Machine-learning estimates, not calculations

| Compound | Space group | Case | Functional | Result |
|---|---|---|---|---|
| TiO2 | I41/amd | Y substituting Ti and migrating via a Ti vacancy in charge state -5, anatase | ML-predicted HSE06 | hopping barrier for long-range diffusion 2.35 eV |
| SiC | F-43m | vacancy-mediated strontium diffusion, 3C, on C's site, paired with a vacancy of C, charge -2 | surrogate r2SCAN | migration barrier 4.71 eV |
| BeO | P63mc | nitrogen migration by the interstitial mechanism, wurtzite, charge +1 | surrogate r2SCAN | rate-limiting migration barrier 2.26 eV |
| BAs | F-43m | migration of interstitial chromium, zinc-blende, charge +3 | ML-estimated r2SCAN | migration barrier 2.48 eV |
| ZrO2 | P21/c | S migration by the interstitial mechanism, monoclinic, charge 0 | ML-estimated r2SCAN | migration barrier 1.74 eV |
| zinc-blende GaAs | - | Te(i) in charge state 0 | ML-r2SCAN | migration energy 0.92 eV |
| ZnO | P63mc | interstitial nickel diffusion, wurtzite, charge 0 | ML-estimated HSE06 | migration energy 0.74 eV |
| zinc-blende InP | - | mobile interstitial Zr in the +2 charge state | ML-r2SCAN | activation energy for migration 1.39 eV |
| Sc2O3 | Ia-3 | W migration by the interstitial mechanism, bixbyite, charge +6 | ML-estimated HSE06 | rate-limiting migration barrier 2.48 eV |
| SiO2 | P3221 | Br interstitial, q = -1, α-quartz | surrogate r2SCAN | migration enthalpy 0.25 eV |
| Al2O3 | - | interstitially diffusing Fe carrying total charge +2, θ-phase | estimated HSE06 | rate-limiting migration barrier 0.51 eV |
| ZrN | Fm-3m | Te(Zr) diffusing via V(Zr), rock-salt | ML-r2SCAN | migration barrier 3.82 eV |
| β-Si3N4 | - | Cr on interstitial sites, q = 0 | estimated HSE06 | activation energy for migration 0.45 eV |
| ZnSe | F-43m | Hf migration by the interstitial mechanism, zinc-blende, charge +2 | ML-predicted r2SCAN | migration energy 1.39 eV |
| Si | Fd-3m | interstitial Al diffusion, diamond-cubic, charge -1 | ML-r2SCAN | migration barrier 1.04 eV |
| Ge | Fd-3m | interstitial Ru atoms with charge 0, diamond-cubic | ML-predicted r2SCAN | migration barrier 0.78 eV |
| YF3 | Pnma | Ca migration by the interstitial mechanism, orthorhombic, charge +2 | estimated HSE06 | migration barrier 1.74 eV |